Q: What does an ML model of a dielectric-dependent hybrid + spin-orbit coupling give for Na0.5Ag0.5NbO3/KTa0.5Sb0.5O3 on GdScO3(001) (remark: this method failed a lab check)?
A: The hole barrier from Na0.5Ag0.5NbO3 into KTa0.5Sb0.5O3 is 1.10 eV.

Q: What does ML-DFT-r2SCAN give for a largely disordered Al3Zn/HfO2 gate stack (remark: a learned potential made the glass; this method failed a lab check)?
A: The EWF is 3.50 eV.

Q: What does ML-r2SCAN+rVV10 with HSE06 band edges give for Sn(100) in contact with BaSO4(100) (baryte structure)?
A: The electron Schottky barrier is 3.23 eV.

Task: estimate the ML-r2SCAN+rVV10 result for ZnV2O2F8 (C2/m) (remark: without LO-TO splitting).
Answer: ω_max(Γ) 1098 cm^-1